Estimates, from a fitted model

# ML-estimated bandgap [eV]; ML-estimated energy of formation [eV/atom]; ML-estimated hardness [GPa]
SrMnTeO 2.1 -1.91 2.38
ZnInAsSe 1.2 -0.55 2.78
Pb$_{0.73}$Ge$_{0.27}$Se 0.34 -0.44 0.72
Sr$_{10}$Fe$_3$Cl$_3$O$_{13}$ 2.3 -2.80 4.12
Na$_4$Mg(SnS$_3$)$_2$ 2.4 -1.11 2.03
Mg$_{0.485}$Cd$_{0.015}$Gd$_3$SiS$_7$ 2.8 -1.89 4.15
Mg$_{0.28}$Cd$_{0.72}$Se 2.4 -0.92 1.08
Li$_{0.75}$Na$_{1.25}$O$_2$ 2.9 -1.47 2.20